CsNbBi2 (101) surface (P4/nmm) by ML-r2SCAN+rVV10 → E_surf 0.39 J m-2
glassy Ti-Si-Mg-O (cation ratio Ti:Si:Mg = 50:36:14) by an ML model of a learned potential → density ρ 3.27 g/cc
Eu7UGa2O16 (P-3m1) by ML-r2SCAN → E_form -3.09 eV/atom
Y4CSe2S (001) surface (P2/m) by ML-RPBE → adsorption energy of OH calculated with the RPBE functional -2.05 eV
NdAsO3 (P21/c), V_O center, in the growth that favours it most by ML-r2SCAN+rVV10 with HSE06 band edges (remark: further charges may be stable) → formation energy (EF = Eg/2) 1.57 eV
Fe3GeSi3 (Pmma) by ML-r2SCAN → rigidity modulus 125 GPa
NaTaxSb1−xO3 (x = 0.5)/BaxSr1−xGeO3 (x = 0.5) heterojunction on a (001) SrTiO3 substrate by an ML model of a dielectric-dependent hybrid+SOC (remark: this method failed a lab check) → ΔEv (first layer relative to the second layer) -0.92 eV
Li7CuF8 (Fm-3m) by ML-GW (G₀W₀@HSE06) → estimated E_gap 6.69 eV
MgSn3Cu2 (312) surface (P4/mmm) by ML-RPBE → DFT-RPBE adsorption energy E_ads of H 0.24 eV
ordered Ba2.5Sr2.5B3O9F (P21/c) by ML-r2SCAN → estimated E_gap 4.87 eV
rhombohedral NaInSe2 (11-20) covered by fcc Au (111) by ML-r2SCAN+rVV10 with HSE06 band edges (remark: this method failed a lab check) → n-SBH 0.36 eV
BiGaO3/SrZrxHf1−xO3 (x = 0.5) heterojunction on a (001) K0.5Ag0.5TaO3 substrate by an ML model of a dielectric-dependent hybrid+SOC (remark: this method failed a lab check) → ΔEv (first layer relative to the second layer) 1.31 eV
cubic LuRh2 (111)/trigonal ThCu2P2 (0001) interface by ML-r2SCAN+rVV10 (remark: this method failed a lab check) → work of separation W_sep 2.64 J m-2
cubic RuSi (100) on top of tetragonal KN3 (101) by ML-r2SCAN+rVV10 with HSE06 band edges → ΔEv (film relative to the substrate) 2.51 eV
NaBaHfWO6 (F-43m), neutral V_O center, O-rich by ML-r2SCAN → formation energy E_f 6.56 eV
Ta3Ga2Ag3Mo4O23 (P-6m2) by ML-r2SCAN → rigidity modulus 44.5 GPa
CsAgTe2 (20-1) surface (C2/m) by ML-r2SCAN → VBM depth below vacuum 3.76 eV
α-GaGeTe (0001)/tetragonal Ba2OTe (001) interface by ML-r2SCAN+rVV10 (remark: this method failed a lab check) → work of separation W_sep 0.27 J m-2
Y4SnSb2 (I-42d) by ML-r2SCAN+rVV10 → unscreened plasma frequency 1.74 eV
I4/mmm TiAl3(001) on P63/mmc BN(0001) by ML-r2SCAN+rVV10 with HSE06 band edges (remark: this method failed a lab check) → n-SBH 2.32 eV
YScxIn1−xO3 (x = 0.75)/BaxPb1−xHfO3 (x = 0.5) heterojunction on a (001) BaSnO3 substrate by an ML model of a dielectric-dependent hybrid+SOC (remark: this method failed a lab check) → ΔEv (first layer relative to the second layer) -0.37 eV
Nb in Pd at 450 K by ML-r2SCAN → free energy of solute segregation to grain boundaries -0.11 eV
Ti2NiGa (P21/m) by ML-r2SCAN → estimated E_gap 0.00 eV
Ru (0001) on rhombohedral MoB2-structured MoB2 (10−14) by ML-r2SCAN+rVV10 (remark: this method failed a lab check) → work of separation W_sep 4.40 J m-2